Estimates, from a fitted model

# ML-estimated formation enthalpy [eV/atom]; ML-estimated highest zone-centre phonon frequency [cm⁻¹]
EuO<sub>6</sub>: -1.1, 1251
Y4SiTe2Au2Se9: -1.2, 379
BAu: 0.19, 842
PbS2: -0.36, 471
Rb4RuO4 (C2/m): -1.5, 656
GeBi<sub>2</sub>: 0.02, 160
CrBi3: 0.01, 164
CeGa<sub>4</sub>: -0.50, 244
GeGa<sub>2</sub>Se<sub>4</sub>: -0.61, 302
Ba<sub>0.25</sub>Ca<sub>0.75</sub>O<sub>2</sub>: -2.2, 865
Er<sub>2</sub>O<sub>2</sub>(CN<sub>2</sub>): -2.4, 1970
Br3Er2Gd3O10Sn2: -3.0, 669
K<sub>11</sub>Se<sub>3</sub>: -0.77, 140
Ni0.382Ca2.508Ba0.1S4: -1.8, 411
KTi13: 0.01, 289
K<sub>2</sub>CrS<sub>4</sub>: -1.0, 524